Machine-learning estimates, not calculations

At the ML-r2SCAN+rVV10 level, chalcopyrite-type ZnSnSb$_2$(110) on hexagonal CrSi$_2$(10-10) shows an ideal work of separation of 2 J/m². According to ML-r2SCAN+rVV10, Pb(111)/Fe2P-structured Pd$_2$Si(10−11) (remark: this method has passed no lab check, and failed one on pairs that react) has an ideal work of separation of 1.6 J/m². According to ML-r2SCAN+rVV10, body-centered cubic V(110) on hexagonal LaGa$_2$(10-12) has an ideal work of separation of 3.1 J/m². According to ML-r2SCAN+rVV10, orthorhombic TiGe$_2$(010) on body-centered cubic Ta(100) has an ideal work of separation of 3.7 J/m². At the ML-r2SCAN+rVV10 level, cubic ZrN(100) on ε-GaSe(0001) (remark: this method failed a lab check: work of separation) shows an ideal work of separation of 0.9 J/m². At the ML-r2SCAN+rVV10 level, C2/m CuAl(001) on P4/nmm SrHBr(001) (remark: this method failed a lab check: work of separation) shows an ideal work of separation of 0.4 J/m². According to ML-r2SCAN+rVV10, cubic ScPd$_3$(100) on rhombohedral NaTmS$_2$(10-14) (remark: this method failed a lab check: work of separation) has an ideal work of separation of 1.8 J/m². At the ML-r2SCAN+rVV10 level, hexagonal BaAg$_5$(11-21) on orthorhombic Si$_2$N$_2$O(100) (remark: this method failed a lab check: work of separation) shows an ideal work of separation of 2.5 J/m².